Estimates, from a fitted model

ML-estimated lattice constant c [angstroms]:
rhombohedral Cu0.01Bi2Te2Se0.97O0.03 [No. 166] = 34.96
rhombohedral Na0.94Ti0.2Ni0.8O2 [No. 166] = 20.62
tetragonal Nd0.8La0.2Ni0.72Bi2.14 [No. 129] = 9.02